These calculated values have been blurred a little, so none is exact.

With exchange and correlation described by approximate r2SCAN, the upper bound on the migration barrier (within the (1 0 0) plane) for Sr migration by the vacancy mechanism in ZrO2 (P21/c, monoclinic, on Zr's site, paired with a vacancy of Zr, charge -6) (remark: The guest and the vacancy have formal charges of one sign, so they may repel, and be kept together only by the definition) is about 3.28 eV.
Modelling B migration by the interstitial mechanism in GeO2 (P3121, α-quartz, charge +3) (remark: r2SCAN's barrier changed by +0.32 eV from the smaller supercell to the larger, so it may not be converged in the cell's size) with approximate r2SCAN, one finds that the upper bound on the migration barrier (in all three dimensions) is about 1.50 eV.
We report the approximate r2SCAN upper bound on the migration barrier (in all three dimensions) for W interstitial migration in rutile O2Ti (q=+6) as about 1.93 eV.
According to approximate r2SCAN, the upper bound on the migration barrier (in all three dimensions) for Zn migration by the interstitial mechanism in YF3 (Pnma, orthorhombic, charge 0) equals about 1.38 eV.
Evaluating the upper bound on the migration barrier (in all three dimensions) for Cr interstitial migration in ordered ferroelectric HfO4Zr (q=+3, unpaired electrons: 3) with approximate r2SCAN gives about 3.86 eV.
Based on approximate r2SCAN, the upper bound on the migration barrier (in all three dimensions) for Pt migration by the interstitial mechanism in Al2O3 (C2/m, θ-phase, charge +2) is estimated at 2.80 eV.
In this work, the upper bound on the migration barrier (in all three dimensions) for Pt interstitial migration in rhombohedral LiO3Ta (q=0) at the approximate r2SCAN level is 0.8 eV.
Here the upper bound on the migration barrier (within the (0 1 0) plane) for Fe interstitial migration in polar orthorhombic HfO2 (q=+3, unpaired electrons: 1) (remark: If the spin changes on the way, to 5 unpaired electrons, the barrier in r2SCAN could be as low as 2.20 eV; If the spin changes on the way, to 5 unpaired electrons, the barrier in HSE06 could be as low as 2.04 eV; If the spin changes on the way, to 3 unpaired electrons, the barrier in r2SCAN in the smaller cell could be as low as 2.30 eV) is given by approximate r2SCAN as 3.28 eV.
The predicted upper bound on the migration barrier (in all three dimensions) for Ga migration by the interstitial mechanism in ZrO2 (P21/c, monoclinic, charge +1), using approximate r2SCAN, is about 3.12 eV.
The approximate r2SCAN result for the upper bound on the migration barrier (in all three dimensions) of diffusion of Ti-site W via Ti vacancies in anatase O2Ti (q=-2) is 3.59 eV.
For a system consisting of Ag interstitial migration in rhombohedral LiO3Ta (q=+2, unpaired electrons: 1), the approximate r2SCAN upper bound on the migration barrier (in all three dimensions) is 2.14 eV.
For the upper bound on the migration barrier (within the (0 1 0) plane) of Fe migration by the interstitial mechanism in HfO2 (Pca21, polar orthorhombic, charge +3, unpaired electrons: 1) (remark: If the spin changes on the way, to 5 unpaired electrons, the barrier in r2SCAN could be as low as 2.20 eV; If the spin changes on the way, to 5 unpaired electrons, the barrier in HSE06 could be as low as 2.04 eV; If the spin changes on the way, to 3 unpaired electrons, the barrier in r2SCAN in the smaller cell could be as low as 2.30 eV), approximate r2SCAN yields about 3.43 eV.
Next is Ge migration by the vacancy mechanism in TaN (P-6m2, WC-type, on Ta's site, paired with a vacancy of Ta), where approximate r2SCAN puts the upper bound on the migration barrier (in all three dimensions) at 4.17 eV.
In the case of W interstitial migration in monoclinic O2Zr (q=+6) (remark: r2SCAN's barrier changed by -0.81 eV from the smaller supercell to the larger, so it may not be converged in the cell's size; The r2SCAN search in 96 sites also met a path whose top is at only about 2.0 eV), the upper bound on the migration barrier (in all three dimensions) from approximate r2SCAN is 2.46 eV.
Q: What is the approximate r2SCAN upper bound on the migration barrier (within the (2 0 -1) plane) for Ag interstitial migration in β-Ga2O3 (q=+1)? A: about 1.81 eV.
Method: approximate r2SCAN; property: upper bound on the migration barrier (in all three dimensions); structure: Si migration by the vacancy mechanism in Ga2O3 (C2/m, β-phase, on Ga's site, paired with a vacancy of Ga, charge -2) (remark: r2SCAN's barrier changed by +0.40 eV from the smaller supercell to the larger, so it may not be converged in the cell's size); value: 3.79 eV.
The approximate r2SCAN number for the upper bound on the migration barrier (in all three dimensions) of Pt migration by the interstitial mechanism in La2O3 (P-3m1, hexagonal, charge 0) is about 1.81 eV.
If approximate r2SCAN is used for C interstitial migration in hexagonal La2O3 (q=-2), the resulting upper bound on the migration barrier (in all three dimensions) is about 2.6 eV.
